At the ML-r²SCAN level, Mg5CaAs4 (Pmmn, #59) shows a vibrational free energy (200 K) of 13.7 meV/atom. According to ML-r²SCAN+rVV10 and r²SCAN, Ba2Sr3CaS6 (C2/m, #12) has a strongest infrared line's intensity of 992 km/mol.